Surrogate-model predictions

{"formula": "Cmcm ZrSi2(001) on Fd-3m Ge(111)", "xc": "estimated r2SCAN+rVV10", "remark": "this method failed a lab check: work of separation", "work of separation [J m-2]": 1.85}
{"formula": "Pb (001) on baddeleyite-type HfO2 (001)", "xc": "estimated r2SCAN+rVV10", "remark": "this method failed a lab check: a work of adhesion's change between two substrates", "work of separation [J m-2]": 0.53}
{"formula": "AlB2 (10-11) (P6/mmm) on a Sb2TeSe2 (0001) (R3m) substrate", "xc": "estimated r2SCAN+rVV10", "remark": "this method failed a lab check: work of separation", "work of separation [J m-2]": 0.39}
{"formula": "4H SiC(11-20) on C2/c YNbO4(010)", "xc": "estimated r2SCAN+rVV10", "work of separation [J m-2]": 2.62}
{"formula": "MgB2 (10-11) (P6/mmm) on a TaAs (103) (I41md) substrate", "xc": "estimated r2SCAN+rVV10", "work of separation [J m-2]": 1.86}
{"formula": "Ni2B (211) (I4/mcm) on a Ni3Si (100) (Pm-3m) substrate", "xc": "estimated r2SCAN+rVV10", "work of separation [J m-2]": 4.72}
{"formula": "Nb2B3 (010) (Cmcm) on a BaSe3 (001) (P-421m) substrate", "xc": "estimated r2SCAN+rVV10", "remark": "this method failed a lab check: work of separation", "work of separation [J m-2]": 2.77}
{"formula": "SrNbO3 (101) (Pnma) on a ZrRh3 (100) (Pm-3m) substrate", "xc": "estimated r2SCAN+rVV10", "work of separation [J m-2]": 3.36}
{"formula": "Ir3Si (110) (I4/mcm) on a SrMoO4 (112) (I41/a) substrate", "xc": "estimated r2SCAN+rVV10", "remark": "this method failed a lab check: work of separation", "work of separation [J m-2]": 1.21}
{"formula": "NdCd (111) (Pm-3m) on a RbF (100) (Fm-3m) substrate", "xc": "estimated r2SCAN+rVV10", "remark": "this method failed a lab check: work of separation", "work of separation [J m-2]": 0.56}
{"formula": "4H SiC (11-20) on a Ca3Ti2O7 (110) (Cmc21) substrate", "xc": "estimated r2SCAN+rVV10", "work of separation [J m-2]": 2.03}
{"formula": "LaGa2 (10-11) (P6/mmm) on a Ba3Nb2O8 (01-12) (R-3m) substrate", "xc": "estimated r2SCAN+rVV10", "remark": "this method failed a lab check: work of separation", "work of separation [J m-2]": 0.93}
{"formula": "Os (10-10) (P63/mmc) on a Hf2S (0001) (P63/mmc) substrate", "xc": "estimated r2SCAN+rVV10", "work of separation [J m-2]": 5.57}
{"formula": "CrO2 (100) (P42/mnm) on a MgF2 (100) (P42/mnm) substrate", "xc": "estimated r2SCAN+rVV10", "remark": "this method failed a lab check: work of separation", "work of separation [J m-2]": 1.88}
{"formula": "PrB6 (111) (Pm-3m) on a Ti3B4 (001) (Immm) substrate", "xc": "estimated r2SCAN+rVV10", "work of separation [J m-2]": 2.59}
{"formula": "W (100) (Pm-3n) on a SrSi6N8 (010) (Imm2) substrate", "xc": "estimated r2SCAN+rVV10", "remark": "this method failed a lab check: work of separation", "work of separation [J m-2]": 3.46}
{"formula": "Ba2Bi2O5 (100) (P21/c) on a BaTiF6 (11-20) (R-3m) substrate", "xc": "estimated r2SCAN+rVV10", "work of separation [J m-2]": 0.29}
{"formula": "YbSi2 (11-21) (P6/mmm) on a ZrTe2 (0001) (P-3m1) substrate", "xc": "estimated r2SCAN+rVV10", "work of separation [J m-2]": 0.87}
{"formula": "La2Si2O7 (011) (P21/c) on a Li2S (110) (Fm-3m) substrate", "xc": "estimated r2SCAN+rVV10", "work of separation [J m-2]": 0.94}
{"formula": "Ba2Nb5O9 (001) (P4/mmm) on a TiB (001) (Pnma) substrate", "xc": "estimated r2SCAN+rVV10", "work of separation [J m-2]": 3.46}
{"formula": "Tl (10-10) (P63/mmc) on a Pt (100) (Fm-3m) substrate", "xc": "estimated r2SCAN+rVV10", "work of separation [J m-2]": 2.99}
{"formula": "R-3c LaCuO3(11-20) on P4/mmm CuAu(110)", "xc": "estimated r2SCAN+rVV10", "work of separation [J m-2]": 1.74}
{"formula": "B13C2 (0001) (R-3m) on a CaS (100) (Fm-3m) substrate", "xc": "estimated r2SCAN+rVV10", "remark": "this method failed a lab check: work of separation", "work of separation [J m-2]": 0.93}
{"formula": "Pt5Se4 (001) (P21/c) on an InGaSb2 (100) (P-4m2) [zincblende (110)] substrate", "xc": "estimated r2SCAN+rVV10", "remark": "this method failed a lab check: work of separation", "work of separation [J m-2]": 1.01}